Formula, Space group, System, Theory, Remark, Result
ScHfVSiO8, P21/m, -, ML-r2SCAN meta-GGA, -, "isotopically pure average lattice thermal conductivity at room temperature (r2SCAN, BTE) 4.1 W/(m K)"
BaMgSe2, P3m1, -, ML-r2SCAN+rVV10, -, shear modulus 14.8 GPa
Sc5Tl2, R-3m, "Sc and Tl on each other's sites, charge: 0", ML-r2SCAN meta-GGA, -, formation energy of a close antisite pair 1.51 eV
amorphous Fe66B34 oxide, -, -, ML-r2SCAN meta-GGA, a learned potential made the glass, dielectric constant κ (static) 10.7
Nb2Se9(001)/HgCdTe2(100) [zincblende (110)] heterojunction, -, -, ML-r2SCAN+rVV10 with HSE06 band edges, -, valence band offset Ev(Nb2Se9) − Ev(HgCdTe2) -0.47 eV
In0.5Ga0.5As0.25P0.75/In0.3125Al0.6875As0.1875P0.8125 on GaAs(001), -, -, ML-HSE06 + spin-orbit coupling, this method failed a lab check, conduction band offset Ec(In0.3125Al0.6875As0.1875P0.8125) − Ec(In0.5Ga0.5As0.25P0.75) 0.03 eV
Hf2Co3Ir, R-3m, -, ML-r2SCAN meta-GGA, -, estimated bandgap energy 0.00 eV
K6AlO3, C2/m, -, ML-r2SCAN meta-GGA, -, compression modulus 10.4 GPa